Machine-learning estimates, not calculations

| Compound | Functional | Remark | W_sep [J/m2] |
|---|---|---|---|
| P6₃/mmc strontium (101̄1) grown on Pm3̄m TiRu (110) | ML-predicted r2SCAN+rVV10 | - | 2.1 |
| Pm3̄m Ti₃AlN (100) grown on P3̄m1 titanium disulfide (0001) | ML-predicted r2SCAN+rVV10 | this method failed a lab check: work of separation | 2.13 |
| platinum (001) bonded to N-terminated ditantalum nitride (1̄21̄1) | ML-predicted r2SCAN+rVV10 | this method has passed no lab check, and failed one on pairs that react | 4.5 |
| Cc gallium(III) selenide (010) grown on Fm3̄m lithium sulfide (110) | ML-predicted r2SCAN+rVV10 | - | 0.95 |
| P6̄m2 molybdenum phosphide (101̄1) grown on I4/mcm copper dialuminide (110) | ML-predicted r2SCAN+rVV10 | - | 3.27 |
| thallium (0001) bonded to B-terminated yttrium diboride (0001) | ML-predicted r2SCAN+rVV10 | this method has passed no lab check, and failed one on pairs that react | 2.11 |
| P6̄2m Pt₂Ge (101̄0) grown on Pm3̄n V₃Sb (100) | ML-predicted r2SCAN+rVV10 | - | 4.32 |
| R3̄c Ba₃W₂O₉ (011̄2) grown on Pnma Sr₃GeO (100) | ML-predicted r2SCAN+rVV10 | - | 0.8 |
| I4/mmm Mn3Ga(001) on I-4 Ni3P(100) | ML-predicted r2SCAN+rVV10 | - | 3.73 |
| R3̄m PtTe (0001) grown on P6₃/mcm Sc₅Si₃ (0001) | ML-predicted r2SCAN+rVV10 | - | 1.86 |
| Pm-3m RuAl(111) on Pnma PtSi(011) | ML-predicted r2SCAN+rVV10 | - | 4.82 |
| P2₁/m Ta₂Se₃ (101̄) grown on Pbam calcium orthostannate (101) | ML-predicted r2SCAN+rVV10 | this method failed a lab check: work of separation | 1.01 |
| Pnnm nickel diantimonide (101) grown on Pnma diniobium carbide (100) | ML-predicted r2SCAN+rVV10 | - | 2.5 |
| Fm3̄m hafnium dodecaboride (100) grown on P6̄m2 molybdenum phosphide (101̄0) | ML-predicted r2SCAN+rVV10 | - | 2.8 |
| P4/mmm platinum manganese (101) grown on Fm3̄m dirhodium phosphide (100) | ML-predicted r2SCAN+rVV10 | - | 4.07 |
| I4/m barium calcium tungstate (001) grown on R3̄m copper aluminum oxide (011̄2) | ML-predicted r2SCAN+rVV10 | - | 1.58 |
| Im3̄m tantalum (111) grown on Pnnm platinum dioxide (010) | ML-predicted r2SCAN+rVV10 | this method failed a lab check: work of separation | 6.5 |
| Im-3m W(110) on I4/mmm Ba2ZrS4(001) | ML-predicted r2SCAN+rVV10 | this method failed a lab check: work of separation | 1.58 |
| Fm3̄m Co₂FeAl (110) grown on P6₃/mmc zirconium (101̄1) | ML-predicted r2SCAN+rVV10 | - | 4.06 |
| I4̄ trinickel phosphide (101) grown on I4₁/a SrAu₂O₄ (110) | ML-predicted r2SCAN+rVV10 | this method failed a lab check: work of separation | 3.14 |
| Fm3̄m hafnium nitride (100) grown on Pbam Y₄C₅ (010) | ML-predicted r2SCAN+rVV10 | - | 2.47 |
| Pnma dinickel silicide (100) grown on Pm3̄m MgPd (100) | ML-predicted r2SCAN+rVV10 | - | 3.62 |
| Cmc2₁ tungsten diphosphide (111) grown on Fm3̄m magnesium silicide (111) | ML-predicted r2SCAN+rVV10 | this method failed a lab check: work of separation | 1.45 |
| R3̄m SrSn₂As₂ (0001) grown on P6₃/mmc PtSn (101̄0) | ML-predicted r2SCAN+rVV10 | - | 0.77 |
| I4̄2d silver aluminum sulfide (101) grown on Pm3̄m scandium fluoride (110) | ML-predicted r2SCAN+rVV10 | - | 1.04 |
| F4̄3m VFeSb (110) grown on R3̄m NaTmS₂ (101̄4) | ML-predicted r2SCAN+rVV10 | - | 1.14 |
| Fm3̄m titanium carbide (100) grown on Fm3̄m yttrium antimonide (100) | ML-predicted r2SCAN+rVV10 | - | 1.53 |
| P3̄m1 Ag₂BaS₂ (0001) grown on I4/mmm Sm₂O₂Te (103) | ML-predicted r2SCAN+rVV10 | - | 0.82 |
| I4/m Hf₅Te₄ (110) grown on P6̄m2 tungsten mononitride (0001) | ML-predicted r2SCAN+rVV10 | - | 3.14 |
| Pm3̄m strontium titanate (100) grown on Fm3̄m potassium hydride (100) | ML-predicted r2SCAN+rVV10 | - | 1.8 |
| P63/mmc Zr(10-11) on R-3m CdCl2(0001) | ML-predicted r2SCAN+rVV10 | this method failed a lab check: work of separation | 2.01 |
| P6₃/mmc titanium (101̄1) grown on R3̄ barium hexafluorostannate (011̄2) | ML-predicted r2SCAN+rVV10 | this method failed a lab check: work of separation | 3.54 |